At the ML-HSE06 with spin–orbit coupling level, the In$_{0.3125}$Ga$_{0.6875}$Sb/InAs$_{0.8125}$P$_{0.1875}$ heterojunction grown on InP(001) (remark: this method failed a lab check) shows a CBM of InAs$_{0.8125}$P$_{0.1875}$ relative to In$_{0.3125}$Ga$_{0.6875}$Sb of -0.75 eV.

At the ML-r2SCAN level, the Ba$_3$Ru$_4$Ga$_4$ (100) surface [I$\bar{4}$3m] shows a work function of 2.77 eV.

According to ML-r2SCAN+rVV10 with HSE06 band edges, Sr$_3$GeO(100) (Pnma) grown on B$_4$C(010) (Cm) has a VBM of Sr$_3$GeO relative to B$_4$C of 1.62 eV.

According to ML-r2SCAN, Hf$_3$In$_2$AsSe$_3$ [I4mm] has an elastic shear modulus of 43.1 GPa.

According to ML-r2SCAN+rVV10, Ti$_{28}$H$_{28}$Cl$_2$N$_2$O$_{12}$ [P$\bar{1}$] has an E$_f$ of -1.37 eV/atom.

According to ML-r2SCAN+rVV10 with HSE06 band edges, R3m BaTiO3(11-20) on C2/m MgV2O6(001) has a VBM of BaTiO$_3$ relative to MgV$_2$O$_6$ of 0.07 eV.

At the ML-r2SCAN+rVV10 with HSE06 band edges level, Ta(110) (Im$\bar{3}$m) on top of Te$_4$O$_9$(0001) (R$\bar{3}$) (remark: this method failed a lab check) shows an n-type Schottky barrier of 0.44 eV.

At the ML-r2SCAN+rVV10 with HSE06 band edges level, S on Ge's site in Ca3GeSe2S2 [Pmn21] (remark: further charges may be stable) shows an acceptor ionization energy (0/-1) of 0.63 eV.

At the ML model of a dielectric-dependent hybrid with spin–orbit coupling level, the BaHf$_{0.75}$Ti$_{0.25}$O$_3$/La$_{0.5}$Y$_{0.5}$LuO$_3$ heterojunction grown on K$_{0.5}$Ag$_{0.5}$Ta$_{0.75}$Sb$_{0.25}$O$_3$(001) (remark: this method failed a lab check) shows a CBM of La$_{0.5}$Y$_{0.5}$LuO$_3$ relative to BaHf$_{0.75}$Ti$_{0.25}$O$_3$ of 2.76 eV.

According to ML-HSE06, Sb$_{Se}$ in Ge$_3$TeSe$_2$ [P3m1] (remark: further charges may be stable) has an acceptor ionization energy (0/-1) of 0.00 eV.

At the ML-r2SCAN+rVV10 level, the Td-WTe$_2$–1L α-In$_2$Se$_3$ (tetrahedral In down) interface shows an unrelaxed separation energy per unit area of 0.24 J m⁻².

At the ML-r2SCAN with hybrid band edges, after melting in r2SCAN level, amorphous Sc0.9Tm0.1O1.5 on GaAs (remark: this method failed a lab check; 4f levels left out) shows a conduction band discontinuity (barrier for electrons) of 1.97 eV.